# Output of a DFT surrogate for real and hypothetical materials

Calculations on HgGa5In6SbTe26 in R3m with ML-r2SCAN+rVV10 yield an isotopically pure average lattice thermal conductivity at 300 K (r2SCAN, BTE) of 0.62 W/m·K.
Calculations on Fe3CaNa4F12 in Cmcm (T/K = 300) with ML-r2SCAN+U yield a κL (isotopically pure) of 1.65 W/m·K.
Calculations on Rb3TlRe4Te10 in R3 (temperature: 300) with ML-r2SCAN+rVV10 yield an isotopically pure average lattice thermal conductivity at 300 K (r2SCAN, BTE) of 0.240 W/m·K.
Calculations on TiIn4Se4S4 in R3m (T/K = 300) with ML-r2SCAN+rVV10 yield a κL (isotopically pure) of 1.79 W/m·K.
With ML-r2SCAN+rVV10, we obtain for Ca2ZrCr3Ge3O18 in P63/mmc (at 300 K) a κL (isotopically pure) of 2.65 W/m·K.
With ML-DFT (r2SCAN), we obtain for AlHfTaO6 in P42nm (temperature: 300) an isotopically pure average lattice thermal conductivity at 300 K (r2SCAN, BTE) of 8.5 W/m·K.
With ML-DFT (r2SCAN), we obtain for Ba2CaUO6 in Fm-3m an isotopically pure average lattice thermal conductivity at 300 K (r2SCAN, BTE) of 2.18 W/m·K.
With ML-DFT (r2SCAN), we obtain for Pb2Mo3MgO12 in P2/c (T/K = 300) a κL (isotopically pure) of 1.15 W/m·K.
With ML-r2SCAN+U, we obtain for MnNi14AsIrO20 in P-31c (T/K = 300) a κL (isotopically pure) of 10.8 W/m·K.
Calculations on LuY7O12 in I212121 (at 300 K) with ML-DFT (r2SCAN) yield a κL (isotopically pure) of 10.8 W/m·K.
Calculations on ZrSnO3 in Cmc21 (temperature: 300) with ML-DFT (r2SCAN) yield an isotopically pure average lattice thermal conductivity at 300 K (r2SCAN, BTE) of 4.8 W/m·K.
Calculations on VCs4Se4 in P-43n (temperature: 300) with ML-DFT (r2SCAN) yield an isotopically pure average lattice thermal conductivity at 300 K (r2SCAN, BTE) of 0.35 W/m·K.
Calculations on GaGe2BiN2O4 in P21 (T/K = 300) with ML-r2SCAN+U yield a κL (isotopically pure) of 4.3 W/m·K.
Calculations on ZnBa2O2F2 in I4/mmm (T/K = 300) with ML-DFT (r2SCAN) yield a κL (isotopically pure) of 3.4 W/m·K.
With ML-DFT (r2SCAN), we obtain for HgCsSb in I4/mmm (T/K = 300) a κL (isotopically pure) of 0.55 W/m·K.
With ML-DFT (r2SCAN), we obtain for InZn3CaNa3F14 in R-3m (T/K = 300) a κL (isotopically pure) of 1.52 W/m·K.
With ML-r2SCAN+U, we obtain for MnPO5H in P-1 (T/K = 300) a κL (isotopically pure) of 13.3 W/m·K.
Calculations on BiAgRb2 in Cmcm (temperature: 300) with ML-r2SCAN+rVV10 yield an isotopically pure average lattice thermal conductivity at 300 K (r2SCAN, BTE) of 0.64 W/m·K.
With ML-DFT (r2SCAN), we obtain for Zn2HgCu2Ge2Te8 in P-4 (temperature: 300) an isotopically pure average lattice thermal conductivity at 300 K (r2SCAN, BTE) of 2.66 W/m·K.
Calculations on Gd2H2I3Cl in P321 with ML-r2SCAN+rVV10 yield an isotopically pure average lattice thermal conductivity at 300 K (r2SCAN, BTE) of 2.37 W/m·K.
Calculations on SnCuDy3S7 in P63 with ML-r2SCAN+rVV10 yield an isotopically pure average lattice thermal conductivity at 300 K (r2SCAN, BTE) of 1.23 W/m·K.
Calculations on AuFO in Pca21 (T/K = 300) with ML-r2SCAN+rVV10 yield a κL (isotopically pure) of 5.5 W/m·K.
Calculations on SnNiNd2O6 in R3 (T/K = 300) with ML-DFT (r2SCAN) yield a κL (isotopically pure) of 4.1 W/m·K.
Calculations on iron oxyfluoride in P21/m (temperature: 300) with ML-DFT (r2SCAN) yield an isotopically pure average lattice thermal conductivity at 300 K (r2SCAN, BTE) of 9.7 W/m·K.